Surrogate-model predictions

crystal; functional; remark; W_sep [J m⁻²]
Im-3m Fe(110) on P63/mmc PtSb(10-10); ML-estimated r²SCAN+rVV10; -; 2.5
Pbcn W2C(010) on I4/mmm TiH2(101); ML-estimated r²SCAN+rVV10; -; 3.6
tetragonal FeNi(001) deposited on cubic Cs₂PbCl₆(100); ML-estimated r²SCAN+rVV10; this method failed a lab check: work of separation; 0.5
P21/m Ir4Si5(001) on P63/mmc WSe2(0001); ML-estimated r²SCAN+rVV10; this method failed a lab check: work of separation; 0.5